Machine-learning estimates, not calculations

{"formula": "tetragonal Ta2Si (112)/hexagonal YCo5 (0001)", "xc": "ML-predicted r²SCAN+rVV10", "ideal work of separation [J/m2]": 5.52}
{"formula": "cubic LuIr2 (110)/orthorhombic Sr2SnS4 (010)", "xc": "ML-predicted r²SCAN+rVV10", "remark": "this method failed a lab check: work of separation", "ideal work of separation [J/m2]": 1.64}
{"formula": "P21/c TaON(111) on I4/mmm Sr2TiO4(001)", "xc": "ML-predicted r²SCAN+rVV10", "ideal work of separation [J/m2]": 0.77}
{"formula": "hexagonal Ho (0001)/cubic InSb (111)A", "xc": "ML-predicted r²SCAN+rVV10", "remark": "this method failed a lab check: work of separation", "ideal work of separation [J/m2]": 2.2}
{"formula": "P4/mmm BaNb4O6(001) on Pm-3m KZnF3(100)", "xc": "ML-predicted r²SCAN+rVV10", "remark": "this method failed a lab check: work of separation", "ideal work of separation [J/m2]": 2.15}
{"formula": "trigonal Sc2C (01-11)/cubic Fe (110)", "xc": "ML-predicted r²SCAN+rVV10", "ideal work of separation [J/m2]": 3.44}
{"formula": "Fm-3m NiSi2(111) on Fm-3m Rh2P(111)", "xc": "ML-predicted r²SCAN+rVV10", "ideal work of separation [J/m2]": 3.08}
{"formula": "cubic Si (111)/cubic RbF (100)", "xc": "ML-predicted r²SCAN+rVV10", "ideal work of separation [J/m2]": 0.6}